Estimated by a model fitted to DFT

When an InNbO4(010)/RbTmO2(10-14) junction is calculated with ML-r2SCAN+rVV10, the work per unit area to separate the interface into two free surfaces is 1 J/m^2.
When a TiAl3(112)/SiO2(101) [P41212] junction is calculated with ML-r2SCAN+rVV10 (remark: this method failed a lab check: work of separation), the work per unit area to separate the interface into two free surfaces is 2.3 J/m^2.
We ran ML-r2SCAN+rVV10 on a TbZn(110)/Ni3C(01-12) junction and found that its work per unit area to separate the interface into two free surfaces is 3.7 J/m^2.
We ran ML-r2SCAN+rVV10 on a ThRh3(100)/HfH2(101) junction and found that its work per unit area to separate the interface into two free surfaces is 4.3 J/m^2.
When a CuSe2(010)/Al(111) junction is calculated with ML-r2SCAN+rVV10, the work per unit area to separate the interface into two free surfaces is 1.3 J/m^2.
When a ZnGa2O4(111)/CsCuO(010) junction is calculated with ML-r2SCAN+rVV10, the work per unit area to separate the interface into two free surfaces is 1.8 J/m^2.
We ran ML-r2SCAN+rVV10 on a TaAs(103)/SrCN2(01-12) junction (remark: this method failed a lab check: work of separation) and found that its work per unit area to separate the interface into two free surfaces is 0.7 J/m^2.
We ran ML-r2SCAN+rVV10 on P63/mmc Ti2AlC(0001) on I4/mcm Cr5B3(101) and found that its work per unit area to separate the interface into two free surfaces is 5.2 J/m^2.
When P4/mmm Sr2Nb5O9(001) on Fd-3m C(100) is calculated with ML-r2SCAN+rVV10 (remark: this method failed a lab check: work of separation), the work per unit area to separate the interface into two free surfaces is 3.3 J/m^2.
We ran ML-r2SCAN+rVV10 on Al(111) on Ta-ended Ta2B(001) (CuAl2 structure) (remark: this method has passed no lab check, and failed one on pairs that react) and found that its reversible work per unit area to separate the interface into two free surfaces is 3.6 J/m^2.
We ran ML-r2SCAN+rVV10 on P4/mmm MnAl(001) on Pnnm InS(100) (remark: this method failed a lab check: work of separation) and found that its work per unit area to separate the interface into two free surfaces is 2 J/m^2.
When Pm-3m Ti3AlC(100) on F-43m ScNiSb(110) is calculated with ML-r2SCAN+rVV10 (remark: this method failed a lab check: work of separation), the work per unit area to separate the interface into two free surfaces is 2.4 J/m^2.
When a Fe3O4(100)/CaHCl(001) junction is calculated with ML-r2SCAN+rVV10 (remark: this method failed a lab check: work of separation), the work per unit area to separate the interface into two free surfaces is 0.3 J/m^2.
When Cu(001) bonded to lithium niobate-type LiNbO3(11−20) is calculated with ML-r2SCAN+rVV10 (remark: this method failed a lab check: a work of adhesion's change between two substrates), the reversible work per unit area to separate the interface into two free surfaces is 0.9 J/m^2.
We ran ML-r2SCAN+rVV10 on a NiTe2(0001)/monoclinic MoO2(10-1) junction and found that its work per unit area to separate the interface into two free surfaces is 0.3 J/m^2.
When P-6m2 WC(10-10) on P4/nmm LaOF(100) is calculated with ML-r2SCAN+rVV10 (remark: this method failed a lab check: work of separation), the work per unit area to separate the interface into two free surfaces is 0.9 J/m^2.